Estimated by a model fitted to DFT

When a Ru(101̄0) [P6₃/mmc]/Sr₂PdO₃(001) [Immm] junction is calculated with ML-r2SCAN+rVV10 (remark: this method failed a lab check: work of separation), the W_sep is 1.32 J m-2.
We ran ML-r2SCAN+rVV10 on a ZrMo₂(111) [Fd3̄m]/MgTa₂O₆(101) [P4₂/mnm] junction (remark: this method failed a lab check: work of separation) and found that its W_sep is 2.27 J m-2.
We ran ML-r2SCAN+rVV10 on a CoAl(110)/NiGe(111) stack (remark: this method has passed no lab check, and failed one on pairs that react) and found that its W_sep is 3.02 J m-2.
We ran ML-r2SCAN+rVV10 on a SrO(100) [Fm3̄m]/MgSiAs₂(001) [I4̄2d] junction and found that its W_sep is 0.46 J m-2.
We ran ML-r2SCAN+rVV10 on a Ti₂O(0001) [P3̄m1]/TiC(100) [Fm3̄m] junction and found that its W_sep is 4.17 J m-2.
We ran ML-r2SCAN+rVV10 on F-43m SiGe(110) on Amm2 KNbO3(010) and found that its W_sep is 1.48 J m-2.
We ran ML-r2SCAN+rVV10 on an Au(100) [Fm3̄m]/PtAs₂(110) [Pa3̄] junction (remark: this method failed a lab check: work of separation) and found that its W_sep is 1.97 J m-2.
When a C(100) [Fd3̄m]/CaWO₄(001) [I4₁/a] junction is calculated with ML-r2SCAN+rVV10, the W_sep is 1.25 J m-2.
When Pm-3m PdCu3(100) on Fd-3m LaNi2(111) is calculated with ML-r2SCAN+rVV10, the W_sep is 2.94 J m-2.
When a Sn₂S₃(101) [Pnma]/La₃TaO₇(001) [Cmcm] junction is calculated with ML-r2SCAN+rVV10, the W_sep is 0.63 J m-2.
We ran ML-r2SCAN+rVV10 on a Co₂MnSi(110) [Fm3̄m]/Cr₅B₃(001) [I4/mcm] junction and found that its W_sep is 5.18 J m-2.
When Sb(0001) on YVO4(100) (zircon structure) is calculated with ML-r2SCAN+rVV10 (remark: this method failed a lab check: a work of adhesion's change between two substrates), the W_sep is 0.36 J m-2.